Estimated by a model fitted to DFT

Within ML-predicted r2SCAN+rVV10, a cubic NbN (100)/trigonal SnS2 (0001) junction (remark: this method failed a lab check: work of separation) is found to have an interface separation energy of 1.25 J/m².

a cubic LaRh2 (110)/cubic KF (100) junction was studied in ML-predicted r2SCAN+rVV10 (remark: this method failed a lab check: work of separation), where its interface separation energy equals 0.57 J/m².

a tetragonal Mo3B2 (110)/tetragonal CdZnTe2 (100) [zincblende (110)] junction was studied in ML-predicted r2SCAN+rVV10 (remark: this method failed a lab check: work of separation), where its interface separation energy equals 2.15 J/m².

a cubic Au (100)/cubic Mo3Ge (111) junction was studied in ML-predicted r2SCAN+rVV10, where its interface separation energy equals 3.43 J/m².